Machine-learning estimates for possibly hypothetical materials (not first-principles results)

ML-hybrid DFT (HSE06) run on MgZnCl4 (space group P2_1/c) finished: predicted band gap = 6.01 eV
ML-r²SCAN and r²SCAN+rVV10 run on Ca3Tl2As4 (space group Pnnm) finished: electronic permittivity = 13.1